Learned estimates of DFT results (not calculations).

ML-r2SCAN+rVV10 shifted to the HSE06 gap gives C5H5AuClTiO [P-1] a refractive index at 589 nm of 2.07.

ML-r2SCAN+rVV10 shifted to the HSE06 gap gives C14H20AlN [P2_1/m] a refractive index at 589 nm of 1.77.

ML-r2SCAN shifted to the HSE06 gap gives Li2PbZn3O6 [C2/m] a refractive index at 589 nm of 2.13.

ML-r2SCAN shifted to the HSE06 gap predicts that La9Sn6PtO24 [P31m] has a refractive index at 589 nm of 2.35.

ML-r2SCAN shifted to the HSE06 gap + spin-orbit coupling gives Rb3CaMg2F9 [P-3m1] a refractive index at 589 nm of 1.45.

ML-r2SCAN shifted to the HSE06 gap gives Tl2GeBr4 [I-42d] a refractive index at 589 nm of 2.40.

ML-r2SCAN+U shifted to the HSE06 gap predicts that Ag2PrCeO4 [P2/m] has a refractive index at 589 nm of 2.12.

ML-r2SCAN shifted to the HSE06 gap gives CoSn(AuO3)2 [R-3] a refractive index at 589 nm of 2.81.

ML-r2SCAN+rVV10 shifted to the HSE06 gap predicts that ZrVCl6 [C2/m] has a refractive index at 589 nm of 2.04.

ML-r2SCAN shifted to the HSE06 gap gives Tm2Ir4SO14 [P-1] a refractive index at 589 nm of 2.43.

ML-r2SCAN shifted to the HSE06 gap predicts that Cs2TlAgW2O8 [P-3m1] has a refractive index at 589 nm of 1.88.

ML-r2SCAN shifted to the HSE06 gap + spin-orbit coupling predicts that Rb2Ge2SbP [P3m1] has a refractive index at 589 nm of 3.53.

ML-r2SCAN+U+rVV10 shifted to the HSE06 gap predicts that RbNaFe2Cl8 [C2/m] has a refractive index at 589 nm of 1.76.

ML-r2SCAN shifted to the HSE06 gap predicts that Ba2ZnTa2O8 [P2_1/c] has a refractive index at 589 nm of 2.03.

ML-r2SCAN shifted to the HSE06 gap + spin-orbit coupling predicts that PbScCl5 [C2/c] has a refractive index at 589 nm of 2.02.

ML-r2SCAN shifted to the HSE06 gap predicts that CoPO4 [C222_1] has a refractive index at 589 nm of 1.93.